Surrogate-model predictions

crystal	symmetry	system	theory	remark	result
monoclinic HfO2	P2_1/c, no. 14	carbon-hydrogen pair (C_Hf–H_i)	ML-estimated HSE06	shallow levels aren't counted	(3-/5-) level's depth below the conduction band minimum 0.25 eV
α-quartz SiO2	-	beryllium-nitrogen pair (BeSi–NO)	ML-HSE06	shallow levels aren't counted	(-/2-) level's depth below the conduction band minimum 3.01 eV
cubic Y2O3	Ia-3, no. 206	molybdenum-fluorine pair (Mo_Y–F_i)	ML-estimated HSE06	shallow levels aren't counted	(+/0) level's depth below the conduction band minimum 2.74 eV
GaN	-	copper-iron pair (Cu_i–Fe_i)	ML-predicted HSE06	shallow levels aren't counted	(3+/2+) level's depth below the conduction band minimum 2.74 eV